Surrogate-model predictions

- 4H-SiC, Se on Si's site next to Te on Si's site: surrogate HSE06 energy gain upon Se_Si(0) + Te_Si(+1) → Se_Si–Te_Si(+1) 0.64 eV